Output of a DFT surrogate for real and hypothetical materials:

When a tantalum carbide (100) contact to 1L MoSi2N4 is calculated with ML-r2SCAN+rVV10 with HSE06 band edges (remark: this method failed a lab check), the n-type Schottky barrier height is 0.01 eV.
When the (103) surface of Zr2Au (I4/mmm) is calculated with ML-r²SCAN, the electron work function is 3.95 eV.